Estimates, from a fitted model

# ML-estimated atomic volume Ω [Å³ per atom]; ML-estimated bulk modulus [GPa]
Sr$_{10}$Ge$_{16}$(B$_{2}$O$_{17}$)$_{3}$ is 12.7 102
ScZnGaSe$_{4}$ is 24 44.6
ScPPd is 15.7 145
CuH$_{2}$C$_{6}$SO$_{4}$ is 12.3 19.1
Y2CrO6 is 12.7 132
Fe$_{0.4}$Mn$_{0.6}$GaRu$_{2}$ is 13.6 217
I4$_{1}$/amd Li$_{2}$SrZn$_{2}$C$_{2}$ is 15.1 66
Fe2Ca3H7C6N6 is 11.2 43.4
CsCdH$_{3}$ is 19.4 14.7
Sn$_{0.49}$Ge$_{0.51}$Se is 25 37.3
KAg$_{6}$BiO$_{6}$ is 16.2 68
GdRePO is 16.2 141
thulium trihydride is 9.1 91
P$\bar{1}$ MnFeSeO$_{3}$ is 13.3 79
P$\bar{4}$2$_{1}$m MnGeP$_{3}$ is 16.7 91
Mn$_{2}$Cu$_{3}$Ge$_{3}$O$_{12}$ is 10.9 123
WBr2O8 is 15.1 24.6
Zr3Li2O7 is 11.6 129
Ti$_{2}$Cr$_{4}$C$_{5}$ is 9.5 254
MgMn$_{2}$ is 15.2 84
PAuBrF3 is 20 12.5
Na$_{2}$P$_{2}$Pd is 21 36.5
La4I2O9 is 17.1 95
Pd2SmGe2 is 18.3 116